# A fitted model's guesses

| formula | theory | remark | result |
|---|---|---|---|
| LaInO3/BaSnO3 on LaScO3(001) | an ML model of a dielectric-dependent hybrid + SOC | this method failed a lab check | conduction band step from LaInO3 to BaSnO3 -2.2 eV |
| SrTiO3/NaSbS3 heterojunction, pseudomorphic on SrZrO3(001) | an ML model of a dielectric-dependent hybrid + SOC | this method failed a lab check | conduction band step from SrTiO3 to NaSbS3 -0.7 eV |
| LaAlO3/NaSbO3 heterojunction, pseudomorphic on SrTiO3(001) | an ML model of a dielectric-dependent hybrid + SOC | this method failed a lab check | conduction band step from LaAlO3 to NaSbO3 -2.8 eV |
| LaLu0.5Al0.5O3/SrSnO3 heterojunction, pseudomorphic on BaTiO3(001) | an ML model of a dielectric-dependent hybrid + SOC | this method failed a lab check | conduction band step from LaAl0.5Lu0.5O3 to SrSnO3 -3.0 eV |
| SrSnO3/SrZrO3 on SrTi0.25Ge0.75O3(001) | an ML model of a dielectric-dependent hybrid + SOC | this method failed a lab check | conduction band step from SrSnO3 to SrZrO3 1.4 eV |
| β-AlGaO3/β-Al1.5In0.25Ga0.25O3 heterojunction, pseudomorphic on β-Al1.5In0.5O3(−201) | an ML model of a dielectric-dependent hybrid + SOC | this method failed a lab check | conduction band step from β-AlGaO3 to β-Al1.5In0.25Ga0.25O3 0.2 eV |
| SrTiO3/Bi0.5Y0.5GaO3 heterojunction, pseudomorphic on PbSnO3(001) | an ML model of a dielectric-dependent hybrid + SOC | this method failed a lab check | conduction band step from SrTiO3 to Y0.5Bi0.5GaO3 1.2 eV |
| β-Ga1.75In0.25O3/β-In0.5Al0.5GaO3 heterojunction, pseudomorphic on β-Al0.25In0.25Ga1.5O3(001) | an ML model of a dielectric-dependent hybrid + SOC | this method failed a lab check | conduction band step from β-In0.25Ga1.75O3 to β-Al0.5In0.5GaO3 0.1 eV |